C<sub>12</sub>H<sub>30</sub>N<sub>2</sub>O<sub>7</sub> (No. 146), arsenic substituting for nitrogen, under the most favorable growth conditions for the defect
functional: ML-r2SCAN with HSE06 band edges
remark: further charges may be stable
midgap formation energy: 2.0 eV

Ga4AsP3 (P-43m), S on As's site, in the growth that favours it most
functional: ML-r2SCAN with HSE06 band edges
remark: further charges may be stable
midgap formation energy: 0.4 eV